Estimates for ideal, clean interfaces

formula	theory	remark	result
film of barium oxide (100) on Ca2PI(10-14)	estimated r2SCAN+rVV10	-	ideal work of separation (W_sep) 0.59 J/m2
film of rock-salt niobium nitride (100) on praseodymium oxyiodide (001)	estimated r2SCAN+rVV10	this method failed a lab check: work of separation	ideal work of separation (W_sep) 0.36 J/m2
interface between lithium(110) and tin monoxide (001) (litharge structure)	estimated r2SCAN+rVV10	this method failed a lab check: a work of adhesion's change between two substrates	separation work 0.66 J/m2
film of SrNbO3(101) on magnesium oxide (100)	estimated r2SCAN+rVV10	this method failed a lab check: work of separation	ideal work of separation (W_sep) 2.07 J/m2
film of Mg2NF(001) on barium zirconate (100)	estimated r2SCAN+rVV10	-	ideal work of separation (W_sep) 2.73 J/m2
film of dicalcium silicide (001) on rhombohedral alumina(01-12)	estimated r2SCAN+rVV10	-	ideal work of separation (W_sep) 1.14 J/m2
Fm-3m NaBr(110) on Fd-3m ZnGa2O4(110)	estimated r2SCAN+rVV10	-	ideal work of separation (W_sep) 0.67 J/m2
film of nickel monoboride (111) on orthorhombic calcium stannate (010)	estimated r2SCAN+rVV10	this method failed a lab check: work of separation	ideal work of separation (W_sep) 1.81 J/m2
interface between lanthanum(111) and scandium diboride (10−11) (aluminium diboride structure)	estimated r2SCAN+rVV10	this method has passed no lab check, and failed one on pairs that react	separation work 2.37 J/m2
film of tetragonal yttrium disilicide (001) on LaRh2(110)	estimated r2SCAN+rVV10	-	ideal work of separation (W_sep) 3.7 J/m2
film of dihafnium silicide (101) on zirconium monosilicide (111)	estimated r2SCAN+rVV10	-	ideal work of separation (W_sep) 4.14 J/m2
film of AlGaAs2(100) [zincblende (110)] on lanthanum tantalate (100)	estimated r2SCAN+rVV10	-	ideal work of separation (W_sep) 1.25 J/m2
P63/mmc V2AlC(0001) on Ibam Ba2ZnBi2(010)	estimated r2SCAN+rVV10	this method failed a lab check: work of separation	ideal work of separation (W_sep) 1.81 J/m2
film of TaNi3(010) on magnesium(0001)	estimated r2SCAN+rVV10	-	ideal work of separation (W_sep) 3.26 J/m2
film of zirconium disilicide (010) on barium zinc fluoride (110)	estimated r2SCAN+rVV10	this method failed a lab check: work of separation	ideal work of separation (W_sep) 1.7 J/m2
Fm-3m Co(111) on P-3m1 BaMg2As2(10-11)	estimated r2SCAN+rVV10	this method failed a lab check: work of separation	ideal work of separation (W_sep) 1.37 J/m2
film of trinickel diselenide (10-11) on barium trisulfide (001)	estimated r2SCAN+rVV10	this method failed a lab check: work of separation	ideal work of separation (W_sep) 0.93 J/m2
film of iridium oxide (100) on CaMg2As2(0001)	estimated r2SCAN+rVV10	this method failed a lab check: work of separation	ideal work of separation (W_sep) 1.55 J/m2
film of scandium dodecaboride (110) on YMg(110)	estimated r2SCAN+rVV10	-	ideal work of separation (W_sep) 3.97 J/m2
film of YCu5(10-10) on mercuric fluoride (111)	estimated r2SCAN+rVV10	this method failed a lab check: work of separation	ideal work of separation (W_sep) 4.76 J/m2
film of Zr5Te4(100) on dicopper tin trisulfide (010)	estimated r2SCAN+rVV10	this method failed a lab check: work of separation	ideal work of separation (W_sep) 1.28 J/m2
film of Mo5Ge3(110) on ruthenium(0001)	estimated r2SCAN+rVV10	-	ideal work of separation (W_sep) 4.5 J/m2
I41/amd ZrSiO4(110) on Pm-3m RbHgF3(100)	estimated r2SCAN+rVV10	-	ideal work of separation (W_sep) 1.74 J/m2
film of Ba3Nb2O8(01-12) on yttrium scandate (001)	estimated r2SCAN+rVV10	-	ideal work of separation (W_sep) 1.49 J/m2